Rough figures, taken from calculations and perturbed at random

approximate DFT-HSE06 predicts that the La–La complex (La_{Hf}–La_{Hf}) in ferroelectric orthorhombic HfO2 has an Eb (> 0 is attractive) for (La_{Hf}–La_{Hf})′′ formed from La_{Hf}′ + La_{Hf}′ of -0.33 eV.

approximate DFT-HSE06 predicts that the C–Mg complex (C_{O}–Mg_{In}) in bixbyite In2O3 (space group Ia-3) (remark: C_O–Mg_In(+3) has rearranged away from the named sites; at or just beyond a band edge in HSE06) has a transition level ε(+3/0) measured from the VBM of 3.22 eV.

approximate DFT-HSE06 gives Mg on Si's site next to Mg on Si's site in alpha-quartz SiO2 (space group P3221) (remark: Mg_Si–Mg_Si(-4) may not be converged; Mg_Si–Mg_Si can rearrange into a lower defect) an Eb (> 0 is attractive) for (Mg_{Si}–Mg_{Si})′′′′ formed from Mg_{Si}′′ + Mg_{Si}′′ of -3.1 eV.

approximate DFT-r2SCAN predicts that migration of the Ti interstitial in rutile O2Sn (charge state +4) (remark: The lowest form's or the saddle's largest moves, in the smaller cell and then in HSE06, add up to over 0.8 Å, so HSE06's value is less sure) has a migration barrier along [0 0 1] of 0.32 eV.

approximate DFT-HSE06 gives the O–Te complex (O_{As}–Te_{As}) in AlAs (remark: the host may rearrange around O_As–Te_As(0)) an Eb (> 0 is attractive) for neutral pair from neutral constituents of 1.92 eV.

approximate DFT-HSE06 gives the C–Zr complex (C_{Al}–Zr_{Al}) in alpha-Al2O3 (space group R-3c) (remark: C_Al–Zr_Al(-2) has rearranged away from the named sites; the host may rearrange around C_Al–Zr_Al(-2); C_Al–Zr_Al(-3) has rearranged away from the named sites; the host may rearrange around C_Al–Zr_Al(-3)) a transition level ε(-2/-3) measured from the VBM of 6.09 eV.

approximate DFT-HSE06 predicts that the C–O complex (C_{Si}–O_{i}) in beta-N4Si3 (space group P63/m) (remark: C_Si–O_i(-4) can rearrange into a lower defect; some electrons of C_Si–O_i(-4) may be the host's own; C_Si–O_i(-4) may not be converged; C_Si–O_i can rearrange into a lower defect) has a transition level ε(-2/-4) measured down from the CBM of 0.44 eV.

approximate DFT-HSE06 predicts that B on Si's site next to B on Si's site in diamond cubic Si (space group Fd-3m) has an Eb (> 0 is attractive) for (B_{Si}–B_{Si})′′ formed from B_{Si}′ + B_{Si}′ of -0.98 eV.

approximate DFT-HSE06 gives the vacancy–H complex (V_{O}–H_{i}) in cubic O3Y2 an Eb (> 0 is attractive) for (V_{O}–H_{i})^{•••} formed from V_{O}^{••} + H_{i}^{•} of -0.35 eV.

approximate DFT-HSE06 gives the As–Sb complex (As_{Ge}–Sb_{Ge}) in Ge an Eb (> 0 is attractive) for (As_{Ge}–Sb_{Ge})^{×} formed from As_{Ge}^{•} + Sb_{Ge}^{•} + 2 e⁻ of -0.08 eV.

approximate DFT-HSE06 predicts that Ca on Al's site next to Ga on Al's site in wurtzite AlN (space group P63mc) has a transition level ε(0/-1) measured down from the CBM of 4.66 eV.

approximate DFT-r2SCAN gives migration of the Be interstitial in GaSb (charge state +2) (remark: r2SCAN's barrier changed by +0.40 eV from the smaller supercell to the larger, so it may not be converged in the cell's size) a migration barrier for 3D percolation of 0.15 eV.

approximate DFT-HSE06 gives Mg on Sc's site next to interstitial H in cubic Sc2O3 (space group Ia-3) a transition level ε(+1/0) measured from the VBM of 0.79 eV.

approximate DFT-HSE06 gives Cl on S's site next to F on S's site in 2H-MoS2 (space group P63/mmc) (remark: Cl_S–F_S(+2) has its parts in two layers) an Eb (> 0 is attractive) for Fermi energy at the valence band edge of 0.21 eV.

approximate DFT-HSE06 gives B on Mg's site next to B on Mg's site in MgO (space group Fm-3m) an Eb (> 0 is attractive) for Fermi energy at the valence band edge of 0.48 eV.

approximate DFT-r2SCAN predicts that migration of the N interstitial in zincblende SZn (charge state -1) has a migration barrier for 3D percolation of 1.34 eV.

approximate DFT-HSE06 gives Ga migration by the interstitial mechanism in Si2N2O (space group Cmc21) (orthorhombic, charge +1) a migration barrier along [0 0 1] of 0.87 eV.

approximate DFT-HSE06 predicts that the Al–Si complex (Al_{C}–Si_{C}) in cubic diamond (C) has an Eb (> 0 is attractive) for neutral pair from neutral constituents of -1.22 eV.

approximate DFT-HSE06 gives the Al–Sr complex (Al_{Zr}–Sr_{Hf}) in ordered Hf0.5Zr0.5O2 (space group Pc) (ordered alloy) (remark: the host may rearrange around Al_Zr–Sr_Hf(0)) an Eb (> 0 is attractive) for (Al_{Zr}–Sr_{Hf})^{×} formed from Al_{Zr}^{×} + Sr_{Hf}^{×} of 1.25 eV.

approximate DFT-HSE06 predicts that the B–Sc complex (B_{Si}–Sc_{Si}) in 4H-CSi (remark: at or just beyond a band edge in HSE06) has a transition level ε(+1/0) measured from the VBM of 0.42 eV.

approximate DFT-HSE06 predicts that a sulfur divacancy (V_{S}–V_{S}) in tungstenite (S2W) (space group P63/mmc) has an Eb (> 0 is attractive) for (V_{S}–V_{S})^{×} formed from V_{S}^{×} + V_{S}^{×} of 0.23 eV.

approximate DFT-r2SCAN predicts that migration of the C interstitial in hexagonal La2O3 (charge state -2) has an E_mig within the (0 0 1) plane of 1.97 eV.

approximate DFT-HSE06 predicts that Pt migration by the interstitial mechanism in GeO2 (space group P3121) (α-quartz, charge 0) has a migration barrier along [0 0 1] of 0.7 eV.

approximate DFT-r2SCAN gives migration of the Ni interstitial in GaN (charge state 0) an E_mig within the (0 0 1) plane of 0.97 eV.